Formula & Symmetry & Case & Theory & Remark & Result \\
\hline
aluminum oxyfluoride & #59 & - & ML-r²SCAN & - & hole effective mass m_p* 1.7 m_0 \\
NaS₃SiSr₃ & #50 & - & an ML model of an optimally tuned hybrid with spin-orbit coupling & - & estimated E_gap 2.1 eV \\
Pd2As on InAs(110) & - & - & ML-r2SCAN with HSE06 band edges & this method failed a lab check & electron barrier height -0.3 eV \\
bismuth sulfide & #176 & - & ML-r²SCAN & - & high-frequency dielectric constant ε_∞ 10 \\
AgBaP & #194 & - & ML-HSE & - & high-frequency dielectric constant ε_∞ 10 \\
AuGeSb₂ & #122 & - & ML-HSE & - & estimated E_gap 0.0 eV \\
LiZnN(110)/KLaTe₂(101̄4) heterointerface & - & - & ML-r2SCAN+rVV10 with HSE06 band edges & - & valence band lineup (film measured from the substrate) 0.1 eV \\
NiRh gate on amorphous Al₂O₃ & - & - & ML-r²SCAN & a learned potential made the glass & W_sep (unrelaxed) 1.5 J/m2 \\
GePRh & #31 & - & ML-r²SCAN & - & shear modulus 99 GPa \\
Be₂MoO₆W & #2 & - & ML-r2SCAN+U & - & bulk elastic modulus 217 GPa \\
FeN₃NpRb & #2 & neutral V_{N} center, N-rich growth conditions & ML-r²SCAN & - & E_form 1.8 eV \\
Ni(001) on C(001) (diamond structure) & - & - & ML-r2SCAN+rVV10 with HSE06 band edges & - & electron barrier height 4.4 eV \\
Ca₇HfN₆ & #147 & - & ML-r²SCAN & - & electron band mass 0.4 m_0 \\
O₆Pb₂VZr & #139 & - & ML-r2SCAN+U & without LO-TO splitting & highest phonon wavenumber at q = 0 (without LO–TO splitting) 798 1/cm \\
β-AlGaO₃/β-(Al₀.₃₇₅Ga₀.₆₂₅)₂O₃ heterojunction, pseudomorphic on β-Al₁.₂₅Ga₀.₇₅O₃(001) & - & - & an ML model of a dielectric-dependent hybrid + spin-orbit coupling & this method failed a lab check & conduction band lineup (second layer measured from the first layer) -0.3 eV \\
Ba₀.₅Pb₀.₅ZrO₃/Sr₀.₅Pb₀.₅SnO₃ heterojunction, pseudomorphic on PrScO₃(001) & - & - & an ML model of a dielectric-dependent hybrid + spin-orbit coupling & this method failed a lab check & valence band lineup (first layer measured from the second layer) 0.2 eV \\